Surrogate-model predictions

{"formula": "VIr3 (110) deposited on Rh2P (100)", "xc": "estimated r2SCAN+rVV10", "work of interfacial separation [J/m²]": 5.2}
{"formula": "TaB (010) deposited on GeSe (100)", "xc": "estimated r2SCAN+rVV10", "remark": "this method failed a lab check: work of separation", "work of interfacial separation [J/m²]": 3}
{"formula": "VTc (110) deposited on ScGe (010)", "xc": "estimated r2SCAN+rVV10", "work of interfacial separation [J/m²]": 3.1}
{"formula": "MoSi2 (110) (molybdenum disilicide structure)–Pd (001) interface", "xc": "estimated r2SCAN+rVV10", "remark": "this method has passed no lab check, and failed one on pairs that react", "work of separation (WoS) [J/m²]": 4.3}
{"formula": "Cr3C2 (001) deposited on LiI (110)", "xc": "estimated r2SCAN+rVV10", "remark": "this method failed a lab check: work of separation", "work of interfacial separation [J/m²]": 0.8}
{"formula": "SrSb2O6 (11-20) deposited on NdGaO3 (110)", "xc": "estimated r2SCAN+rVV10", "work of interfacial separation [J/m²]": 2}
{"formula": "NaO (0001) deposited on ZnGa2O4 (111)", "xc": "estimated r2SCAN+rVV10", "work of interfacial separation [J/m²]": 2.1}
{"formula": "NdMg2 (100) deposited on HoHg (110)", "xc": "estimated r2SCAN+rVV10", "work of interfacial separation [J/m²]": 2}
{"formula": "monoclinic Al2O3 (100) deposited on PbI2 (0001)", "xc": "estimated r2SCAN+rVV10", "work of interfacial separation [J/m²]": 0.2}
{"formula": "Ta (111) deposited on BaMg2Bi2 (0001)", "xc": "estimated r2SCAN+rVV10", "remark": "this method failed a lab check: work of separation", "work of interfacial separation [J/m²]": 2.6}
{"formula": "ZrRu (100) deposited on CuInSe2 (110)", "xc": "estimated r2SCAN+rVV10", "remark": "this method failed a lab check: work of separation", "work of interfacial separation [J/m²]": 2.6}
{"formula": "PtGe (101) deposited on Pd (110)", "xc": "estimated r2SCAN+rVV10", "work of interfacial separation [J/m²]": 3.8}